Neither calculated nor measured, every value below is a machine-learned model's estimate of what the named method would find. Some random noise has been added.

In surrogate HSE06, the pair binding strength (energy by which the neutral pair lies below its separate neutral constituents) associated with a single Mo atom replacing Ge and vanadium substituting for Ge side by side in germanium is 1.83 eV.
We consider Al occupying one Ge site sitting between the ZrSi (FeB type) film and the Ge(110) surface (remark: an idealized interface), for which the surrogate r2SCAN dopant segregation energy (best interface site relative to the semiconductor interior, negative if the interface is preferred) is -0.81 eV.
The value we adopt for the surrogate HSE06 association energy (energy released on pairing, with all species neutral) of one vanadium atom in an interstitial position as a nearest neighbour of the Te-on-O substitution in litharge-type SnO is about -0.5 eV.
As for Co(0001) in contact with rock salt-type TiC(110) across an interface containing N at a coverage of 1/3 ML (remark: not checked against measurements), the work of adhesion (energy per area to part the interface into relaxed surfaces, leaving the impurity where the energy is lower) with surrogate r2SCAN comes out at 4.1 J/m2.
Estimated binding energy (neutral pair relative to its separate neutral parts, positive if bound) for the nearest-neighbour configuration of Sb occupying one Ge site and substitutional B in germanium (surrogate HSE06): 1.0 eV.
